In place of calculations or measurements, all entries below give a machine-learned model's estimate of what the named method would yield. Some random noise has been added.

The value we adopt for the ML-predicted r2SCAN+rVV10 film-substrate work of separation (including relaxation, with the impurity remaining on the surface where it is more stable) of VC (110) (rock salt structure) covered first with 0.81 ML of H and then with Sn (100) (remark: this method has passed no lab check, and failed one on pairs that react) is 0.7 J m-2.
If you need the work of separation (relaxed separated slabs minus the joined interface, per unit area, with the impurity on its preferred side) for the Zn (0001)/C-terminated WC (0001) (tungsten carbide structure) boundary decorated with S at a coverage of 0.22 ML (remark: this method has passed no lab check, and failed one on pairs that react), ML-predicted r2SCAN+rVV10 gives about 1.6 J m-2.
For In (101)/HfO<sub>2</sub> (001) (tetragonal zirconia structure) with Mn at 9.3 atoms per nm² between film and substrate (remark: this method failed a lab check: a work of adhesion's change between two substrates), ML-predicted r2SCAN+rVV10 gives the relaxed separation work as 0.88 J m-2.
For the work of adhesion (energy per area to part the interface into relaxed surfaces, leaving the impurity where the energy is lower) of Nb (110) on LiYF<sub>4</sub> (101) (scheelite structure) with Al at an areal density of 12.0 nm^-2 between them (remark: this method failed a lab check: a work of adhesion's change between two substrates), ML-predicted r2SCAN+rVV10 yields about 1.0 J m-2.
Method: ML-predicted DFT (r2SCAN); property: relaxed film-substrate work of separation; structure: the K (110)/Hf-terminated HfB<sub>2</sub> (0001) (aluminium diboride structure) boundary decorated with 1.33 ML of O (remark: not checked against measurements); value: 0.71 J m-2.
Going by ML-predicted r2SCAN+rVV10, the relaxed film-substrate work of separation for a film of Ni (001) on O-terminated PtCoO<sub>2</sub> (0001) (delafossite structure) with 8.3e14 Ti atoms per square centimetre at the interface (remark: this method has passed no lab check, and failed one on pairs that react) should be 4.13 J m-2.
This section concerns an overlayer of CuPd (110) on HfO<sub>2</sub> (101) (tetragonal zirconia structure) with Cl at 0.64 monolayer coverage at the buried interface (remark: this method failed a lab check: a work of adhesion's change between two substrates), whose work of separation after relaxation in ML-predicted r2SCAN+rVV10 is 0.38 J m-2.
With exchange and correlation described by ML-predicted r2SCAN+rVV10, the separation energy per unit area (after relaxation, impurity kept on the side that minimizes the energy) for an interface holding an amount of N equivalent to 0.56 ML between Mo (110) and Ti-terminated PbTiO<sub>3</sub> (100) (tetragonal perovskite structure) (remark: this method failed a lab check: a work of adhesion's change between two substrates) is about 1.3 J m-2.
Note on TiN (001) on TaN (10-11) (ε-TaN structure) with O at a coverage of 0.28 ML trapped beneath the film (remark: this method has passed no lab check, and failed one on pairs that react): work of separation with ML-predicted r2SCAN+rVV10 is about 0.53 J m-2.
ML-predicted DFT (r2SCAN) | the Cu (001)/Ti-terminated TiB<sub>2</sub> (0001) (aluminium diboride structure) interface with S at 0.83 monolayer coverage (remark: not checked against measurements) | relaxed work of separation (cost per unit area of detaching the film, with the impurity on the more favourable face) | 1.60 J m-2
Note that the ML-predicted DFT (r2SCAN) relaxed separation energy per unit area for the CuAu (101)/LiF (001) (rock salt structure) stack with 1.3e15 Cl atoms per square centimetre between the layers (remark: not checked against measurements) is 0.15 J m-2.
The ML-predicted DFT (r2SCAN) functional places the relaxed interfacial work of separation for the interface between Cu (111) and HfSiO<sub>4</sub> (101) (zircon structure) containing 11.4 atoms/nm² of Cl (remark: not checked against measurements) at 0.49 J m-2.
The impurity-modified work of separation for Cd (0001) on B-terminated Ta<sub>2</sub>B (001) (CuAl2 structure) with an amount of Cr equivalent to 1/2 ML trapped beneath the film (remark: not checked against measurements), according to ML-predicted DFT (r2SCAN), is about 2.01 J m-2.
The predicted work of separation (relaxed, with the impurity staying on whichever surface gives the lower energy) for an overlayer of Fe (110) on B-terminated TiB<sub>2</sub> (0001) (aluminium diboride structure) with Cl at an areal density of 6.3 nm^-2 at the buried interface (remark: this method has passed no lab check, and failed one on pairs that react), using ML-predicted r2SCAN+rVV10, is 1.14 J m-2.
ML-predicted r2SCAN+rVV10 relaxed work of separation (cost per unit area of detaching the film, with the impurity on the more favourable face) for the Pt (111)/IrO<sub>2</sub> (110) (rutile structure) interface with 3.8 atoms of N per square nanometre (remark: this method has passed no lab check, and failed one on pairs that react): about 1.5 J m-2.
For Ru (0001) deposited over Cl at 8.6 atoms per nm² on B-terminated NbB<sub>2</sub> (0001) (aluminium diboride structure) (remark: not checked against measurements), we find the ML-predicted DFT (r2SCAN) relaxed separation work to be 0.1 J m-2.
In the ML-predicted r2SCAN+rVV10 description of Sn (100) on Al<sub>2</sub>O<sub>3</sub> (100) (β-gallia structure) with H impurities at 1.3e15 cm⁻² trapped beneath the film (remark: this method failed a lab check: a work of adhesion's change between two substrates), the work of adhesion (energy per area to part the interface into relaxed surfaces, leaving the impurity where the energy is lower) is 0.5 J m-2.
The ML-predicted DFT (r2SCAN) work of adhesion (energy per area to part the interface into relaxed surfaces, leaving the impurity where the energy is lower) for Os (0001) bonded to Al<sub>2</sub>O<sub>3</sub> (0001) (corundum structure) with 3.8 Si atoms per square nanometre in between (remark: not checked against measurements) is about 1.4 J m-2.
